Surrogate-model predictions

compound & functional & remark & work of separation [J/m²] \\
\hline
Cu3Au(111)/OsO2(101) interface & surrogate r²SCAN+rVV10 & this method has passed no lab check, and failed one on pairs that react & 1.93 \\
YSi2(10-10) [P6/mmm] on top of SnO2(101) [P42/mnm] & surrogate r²SCAN+rVV10 & this method failed a lab check: work of separation & 2.21 \\
Ta5B6(111) [Cmmm] on top of ScB2(10-11) [P6/mmm] & surrogate r²SCAN+rVV10 & - & 3.94 \\
Ce(111) on NbB(010) (CrB structure) & surrogate r²SCAN+rVV10 & this method has passed no lab check, and failed one on pairs that react & 3.42 \\
I4/mcm Hf2Si(001) on I4/mmm Mn2Au(001) & surrogate r²SCAN+rVV10 & - & 3.62 \\
Fm-3m NbN(100) on Ibam Ba2ZnSb2(010) & surrogate r²SCAN+rVV10 & this method failed a lab check: work of separation & 0.94 \\
CoGa3(111) [P42/mnm] on top of Ta2Ni(110) [I4/mcm] & surrogate r²SCAN+rVV10 & - & 4.16 \\
WTe2(001) [Pmn21] on top of ZrO2(111) [Fm-3m] & surrogate r²SCAN+rVV10 & this method failed a lab check: work of separation & 0.43 \\
LiPd(10-11) [P-6m2] on top of MoO2(100) [P42/mnm] & surrogate r²SCAN+rVV10 & - & 2.42 \\
As2Se3(010) [P21/c] on top of SrO(100) [Fm-3m] & surrogate r²SCAN+rVV10 & - & 0.4 \\
Mo3Si(110) [Pm-3n] on top of Nb(110) [Im-3m] & surrogate r²SCAN+rVV10 & - & 4.74 \\
ThNi2(10-10) [P6/mmm] on top of AgInSe2(101) [I-42d] & surrogate r²SCAN+rVV10 & this method failed a lab check: work of separation & 2.15 \\
FePt(100) [P4/mmm] on top of WN(10-12) [P-6m2] & surrogate r²SCAN+rVV10 & - & 4.52 \\
Ba3Nb2O8(0001) [R-3m] on top of BeAl2O4(100) [Pnma] & surrogate r²SCAN+rVV10 & - & 2.1 \\
ZrB2(0001) [P6/mmm] on top of LaSe(100) [Fm-3m] & surrogate r²SCAN+rVV10 & - & 2.67 \\
Hf3AlN(021) [Cmcm] on top of Ta2N(10-10) [P-31m] & surrogate r²SCAN+rVV10 & - & 3.98 \\
CoAl(110)/ScB2(10−11) interface & surrogate r²SCAN+rVV10 & this method has passed no lab check, and failed one on pairs that react & 3.37 \\
Fm-3m NaBr(100) on F-43m AlP(100) & surrogate r²SCAN+rVV10 & - & 0.4 \\
Fm-3m Pd(100) on R-3c Zr3O(10-11) & surrogate r²SCAN+rVV10 & - & 4.73 \\
Fm-3m YH2(111) on P63/mmc SrIn2P2(0001) & surrogate r²SCAN+rVV10 & this method failed a lab check: work of separation & 1.57 \\
SrZnF4(001) [I41/a] on top of GaN(11-20) [P63mc] & surrogate r²SCAN+rVV10 & - & 1.96 \\
Ni3C(10-14) [R-3c] on top of Rb2Se(110) [Fm-3m] & surrogate r²SCAN+rVV10 & this method failed a lab check: work of separation & 1.12 \\
HoRh(100) [Pm-3m] on top of Ti2AlN(0001) [P63/mmc] & surrogate r²SCAN+rVV10 & - & 4.7 \\
Bi2Ir2O7(100) [Fd-3m] on top of C(110) [Fd-3m] & surrogate r²SCAN+rVV10 & this method failed a lab check: work of separation & 1.94 \\